Neural-network predictions for known or invented materials.

ML-DFT-r2SCAN run on Ca2BiV3O11 (P-31m), (11-22) surface finished: height of occupied surface states above the valence-band maximum (VBM) = 0.309 eV
ML-DFT-r2SCAN run on AlDyAg2S4 (I-4), (102) slab finished: height of occupied surface states above the valence-band maximum (VBM) = 0.324 eV
ML-r2SCAN+rVV10 run on Gd2Y6Zn3CdS16 (Fd-3m), (100) surface finished: height of occupied surface states above the valence-band maximum (VBM) = 0.291 eV
ML-r2SCAN+U run on V2Ba2F11 (P32), (10-12) slab finished: height of occupied surface states above the valence-band maximum (VBM) = 0.377 eV
ML-DFT-r2SCAN run on DyInB2O6 (Fmm2), (010) slab finished: height of occupied surface states above the valence-band maximum (VBM) = 0.90 eV
ML-DFT-r2SCAN run on HfSr2O4 (Pbam), (101) slab finished: height of occupied surface states above the valence-band maximum (VBM) = 0.256 eV
ML-DFT-r2SCAN run on RbFrAt2O6 (Pm), (001) slab finished: height of occupied surface states above the valence-band maximum (VBM) = 0.166 eV
ML-DFT-r2SCAN run on ZrGeO4 (Cmmm), (100) slab finished: height of occupied surface states above the valence-band maximum (VBM) = 0.190 eV
ML-DFT-r2SCAN run on MoPr6O12 (R-3), (11-20) slab finished: height of occupied surface states above the valence-band maximum (VBM) = 0.223 eV
ML-DFT-r2SCAN run on Fe2ZnO4 (Fd-3m), (100) slab finished: height of occupied surface states above the valence-band maximum (VBM) = 0.270 eV
ML-DFT-r2SCAN run on LiNa2B5P2O14 (P21/m), (11-2) slab finished: height of occupied surface states above the valence-band maximum (VBM) = 0.82 eV
ML-DFT-r2SCAN run on Al2Sr3N4 (Pnna), (101) slab finished: height of occupied surface states above the valence-band maximum (VBM) = 0.156 eV
ML-DFT-r2SCAN run on MoHg3La4O12 (P21), (001) slab finished: height of occupied surface states above the valence-band maximum (VBM) = 0.231 eV
ML-DFT-r2SCAN run on ZrO5S (P1), (013) slab finished: height of occupied surface states above the valence-band maximum (VBM) = 0.71 eV
ML-r2SCAN+U run on VPr3O6 (Cmc21), (110) slab finished: height of occupied surface states above the valence-band maximum (VBM) = 0.163 eV
ML-r2SCAN+U run on V2Ni2O7 (C2/m), (010) slab finished: height of occupied surface states above the valence-band maximum (VBM) = 0.141 eV